According to ML-r2SCAN, Fe1 Ga9 Ni2 Rh12 [Pmmm, No. 47] has a relative change in magnetic moment per unit volumetric strain, (dM/M)/(dV/V) of 0.45.

At the ML-r2SCAN level, V51Si2MoC12 [P4mm] shows a relative change in magnetic moment per unit volumetric strain, (dM/M)/(dV/V) of 10.33.

According to ML-r2SCAN+rVV10, O1 Sb1 V1 [P3m1, No. 156] has a relative change in magnetic moment per unit volumetric strain, (dM/M)/(dV/V) of 0.51.

According to ML-r2SCAN, Mn1 O4 Y2 [Fd-3m, No. 227] has a relative change in magnetic moment per unit volumetric strain, (dM/M)/(dV/V) of 0.06.

According to ML-r2SCAN, Co1 Mn1 Ti2 [P4/mmm, No. 123] has a relative change in magnetic moment per unit volumetric strain, (dM/M)/(dV/V) of 3.46.

According to ML-r2SCAN, Ba1 Cu1 Ge3 [I4mm, No. 107] has a relative change in magnetic moment per unit volumetric strain, (dM/M)/(dV/V) of 1.16.

According to ML-r2SCAN+U, MnMgF4 [P21/c] has a relative change in magnetic moment per unit volumetric strain, (dM/M)/(dV/V) of 0.04.

According to ML-r2SCAN, Cr2 Cu9 Ge1 Ni7 Pt5 [P4/mmm, No. 123] has a relative change in magnetic moment per unit volumetric strain, (dM/M)/(dV/V) of 1.15.